Surrogate-model predictions

Task: estimate the surrogate HSE06 result for Nb occupying one Al site next to Ti on the Al sublattice in wurtzite AlN [P63mc] (remark: shallow levels aren't counted).
Answer: +3/+2 thermodynamic level (from VBM) 2.25 eV

Q: What does ML-predicted HSE06 give for Mo substituting for Zr next to Se on the O site in monoclinic ZrO2 (remark: shallow levels aren't counted)?
A: The ε(+1/0) − E_V is 3.2 eV.

Q: What does ML-predicted r2SCAN give for Zn hopping via vacancies in SiC [P63mc] (4H, on Si's site, paired with a vacancy of Si, charge -2)?
A: The migration barrier is 3.6 eV.

Q: What does estimated HSE06 give for N at an O site paired with an O_i interstitial in Hf0.5Zr0.5O2 in hafnia's polar orthorhombic form, with Hf and Zr in alternate (001) planes (remark: shallow levels aren't counted)?
A: The thermodynamic charge transition level (+2/+1) from the valence band is 1.97 eV.

Task: estimate the surrogate r2SCAN result for Fe migration by the interstitial mechanism in GaN [P63mc] (wurtzite, charge +3).
Answer: diffusion barrier 1.55 eV

Task: estimate the ML-HSE06 result for N substituting Si and migrating via a Si vacancy carrying total charge +2 in Si [Fd-3m] (diamond-cubic).
Answer: kinetic barrier to long-range diffusion 2.9 eV

Q: What does ML-predicted HSE06 give for a nearest-neighbor pair of N substituting for O and substitutional In on the Al sublattice in α-Al2O3 [R-3c]?
A: The charge-conserving binding energy for In_Al(0) + N_O(0) → In_Al–N_O(0) is 0.15 eV.

Task: estimate the estimated HSE06 result for the Re_Sn-Si_Sn complex in rutile SnO2.
Answer: energy gain upon Re_Sn(+1) + Si_Sn(0) → Re_Sn–Si_Sn(+1) 0.25 eV

Task: estimate the estimated HSE06 result for an extra, interstitial lithium atom beside scandium in place of one gallium atom in beta-Ga2O3.
Answer: binding energy of the complex formed via Sc_Ga(0) + Li_i(+1) → Sc_Ga–Li_i(+1) 0.06 eV

Q: What does estimated r2SCAN give for In_C bound to a nearest-neighbour C vacancy in rock-salt TiC?
A: The energy barrier for diffusion (excluding formation) is 5.75 eV.

Q: What does estimated HSE06 give for a nearest-neighbor pair of Re in place of one Hf atom and Br in place of one O atom in polar orthorhombic HfO2 (remark: shallow levels aren't counted)?
A: The energy of the -4/-5 transition above the valence band top is 5.95 eV.

Q: What does ML-estimated HSE06 give for the 0 state of Au interstitial in BN [P63/mmc] (hexagonal)?
A: The activation energy for migration is 0.2 eV.

Task: estimate the ML-predicted r2SCAN result for Cr(i)^0 in LaAlO3 (rhombohedral).
Answer: rate-limiting migration barrier 1.26 eV

Task: estimate the ML-r2SCAN result for diffusing Bi interstitials [+1] in AlAs (zinc-blende).
Answer: kinetic barrier to long-range diffusion 1.17 eV

Task: estimate the estimated HSE06 result for a B atom occupying a Zn site paired with W replacing a Zn atom in crystalline InGaZnO4, with Ga and Zn ordered in rows.
Answer: binding energy with the Fermi level at the valence band's top -0.65 eV

Q: What does ML-predicted HSE06 give for the +1 state of Fe_int in diamond?
A: The hopping barrier for long-range diffusion is 1.23 eV.

Q: What does ML-HSE06 give for Cd on Si's site next to Se on O's site in alpha-quartz SiO2 [P3221]?
A: The reaction energy gain for Cd_Si(-1) + Se_O(0) → Cd_Si–Se_O(-1) is 2.38 eV.

Q: What does surrogate HSE06 give for a nearest-neighbor pair of a N atom at an interstitial site and an As_Ge substitution in germanium (remark: shallow levels aren't counted)?
A: The energy of the +1/0 transition above the valence band top is 0.07 eV.

Task: estimate the estimated HSE06 result for Ba on Cu's site next to Ti on Cu's site in cuprite Cu2O.
Answer: binding energy (positive if they attract) (Ba_Cu(+1) + Ti_Cu(-1) → Ba_Cu–Ti_Cu(0)) 0.66 eV

Q: What does estimated HSE06 give for B substituting for Si next to S in place of one Ge atom in SiGe, ordered as zinc blende (the real alloy is random) (remark: shallow levels aren't counted)?
A: The transition level for +1/0 relative to the VBM is 0.92 eV.

Task: estimate the estimated HSE06 result for the O vacancy beside Cl on the O site in bixbyite In2O3.
Answer: fixed-charge binding energy (q = +1) -0.05 eV

Task: estimate the ML-predicted HSE06 result for a complex of a C_i interstitial and interstitial H in B4 ZnO (remark: shallow levels aren't counted).
Answer: ε(+2/+1) above the valence band maximum 0.78 eV

Task: estimate the estimated HSE06 result for Cd on the Si sublattice immediately neighbouring a single Cd atom replacing Hf in hafnon, HfSiO4.
Answer: energy released by the reaction Cd_Hf(0) + Cd_Si(+1) → Cd_Hf–Cd_Si(+1) 0.79 eV

Q: What does ML-estimated HSE06 give for the Ca_La substitutional defect with an interstitial Cl atom as its nearest neighbour in hexagonal La2O3 (remark: shallow levels aren't counted)?
A: The location of ε(-1/-2) above the valence band edge is 2.83 eV.